Machine-learning estimates for known or invented materials (not calculations)

Calculations on BaZn2Si2 (space group I4/mmm) with ML-r2SCAN yield a Debye sound velocity v_D of 3.38 km/s. With ML-r2SCAN, we obtain for YPt2In3 (space group P6/mmm) a Debye sound velocity v_D of 2.24 km/s.